Estimated by a model fitted to DFT

When one Be atom in place of a host La atom immediately neighbouring the O vacancy in rhombohedral LaAlO3 is calculated with estimated HSE06 (remark: shallow levels aren't counted), the E(+3/+2) − E_VBM is 0.47 eV.